# Values estimated by a neural network for materials that may not exist (not simulated directly)

[ML-r²SCAN+rVV10] NiAl(110)/PbWO4(101) (remark: this method failed a lab check): separation work = 0.6 J m-2
[ML-r2SCAN meta-GGA] a-Al2O3 covered by Ru3Sb, with 4.5 interfacial O atoms per nm² (remark: a learned potential made the glass): unrelaxed Wad = 1.7 J m-2
[ML-r²SCAN+rVV10] Na(110)/LaScO3(001) (remark: this method failed a lab check): separation work = 0.6 J m-2
[ML-r²SCAN+rVV10] Sr(111)/CoSi2(111) (remark: this method failed a lab check): separation work = 2.5 J m-2
[ML-r2SCAN meta-GGA] Zn2Ag3Ge6AuS2 (Imm2): K0 = 70 GPa
[ML-r2SCAN meta-GGA] a-Si-Mg-Ti-O-N (cation ratio Si:Mg:Ti = 52:41:7, N/(N+O) = 0.31) (remark: a learned potential made the glass): E_form = -2.3 eV atom⁻¹
[ML-r2SCAN meta-GGA] Y2Ru12Sn7 (P-6): formation energy = -0.1 eV atom⁻¹
[an ML model of the study of adsorption in HSE06 (starting from r²SCAN's structures)] GaNb4B3(10-10) (P6_3/mmc): H adsorption energy (HSE06) = -1.0 eV